Estimates from a network trained on simulations for materials that may not exist:

Calculations on the Y5Si3/Ge (111) metal-semiconductor junction with ML-r²SCAN with HSE06 band edges (remark: this method failed a lab check) yield an E_c − E_F at the interface of 0.39 eV.

Calculations on the V2AlC/InGaP2 (001) metal-semiconductor junction with ML-r²SCAN with HSE06 band edges (remark: this method failed a lab check) yield an E_c − E_F at the interface of 0.66 eV.

Calculations on the Mg5Ga2/4H-SiC (000-1) metal-semiconductor junction with ML-r²SCAN with HSE06 band edges (remark: this method failed a lab check) yield an E_c − E_F at the interface of 1.20 eV.

Calculations on the Fe2B/AlN (0001) metal-semiconductor junction with ML-r²SCAN with HSE06 band edges (remark: this method failed a lab check) yield an E_c − E_F at the interface of 2.68 eV.

Calculations on the Sc2Pt/ZnO (000-1) metal-semiconductor junction with ML-r²SCAN with HSE06 band edges (remark: this method failed a lab check) yield an E_c − E_F at the interface of -0.08 eV.

Calculations on the TiRu/InAs (100) metal-semiconductor junction with ML-r²SCAN with HSE06 band edges (remark: this method failed a lab check) yield an E_c − E_F at the interface of -0.41 eV.

Calculations on the Ti5Sn3/α-Ga2O3 (0001) metal-semiconductor junction with ML-r²SCAN with HSE06 band edges (remark: this method failed a lab check) yield an E_c − E_F at the interface of 0.13 eV.

With ML-r²SCAN with HSE06 band edges, we obtain for the SnP3/AlGaN2 (10-10) metal-semiconductor junction (remark: this method failed a lab check) an E_c − E_F at the interface of 1.46 eV.

With ML-r²SCAN with HSE06 band edges, we obtain for the RuZn3/AlP (001) metal-semiconductor junction (remark: this method failed a lab check) an E_c − E_F at the interface of 0.64 eV.

With ML-r²SCAN with HSE06 band edges, we obtain for the CoAl/6H-SiC (0001) metal-semiconductor junction (remark: this method failed a lab check) an E_c − E_F at the interface of 1.09 eV.

With ML-r²SCAN with HSE06 band edges, we obtain for V4As3 on ZnO(0001) (remark: this method failed a lab check) an E_c − E_F at the interface of -0.45 eV.

With ML-r²SCAN with HSE06 band edges, we obtain for the Ru2B3/AlGaN2 (0001) metal-semiconductor junction (remark: this method failed a lab check) an E_c − E_F at the interface of 2.12 eV.

Calculations on the NbAl3/diamond (100) metal-semiconductor junction with ML-r²SCAN with HSE06 band edges (remark: this method failed a lab check) yield an E_c − E_F at the interface of 4.27 eV.

With ML-r²SCAN with HSE06 band edges, we obtain for ZrC on Si(001), with segregated In (remark: this method failed a lab check) an E_c − E_F at the interface of 0.42 eV.

With ML-r²SCAN with HSE06 band edges, we obtain for the NbNi3/ZnO (000-1) metal-semiconductor junction (remark: this method failed a lab check) an E_c − E_F at the interface of 0.23 eV.

With ML-r²SCAN with HSE06 band edges, we obtain for the TaPd2/4H-SiC (000-1) metal-semiconductor junction (remark: this method failed a lab check) an E_c − E_F at the interface of 1.24 eV.